Estimated by a model fitted to DFT

[ML-HSE] m-zirconium(IV) oxide, Nb-Mg pair (NbZr–MgZr): association energy (Mg_Zr^+ + Nb_Zr^+ ⇌ (Mg_Zr-Nb_Zr)^2+, positive if bound) = 0.03 eV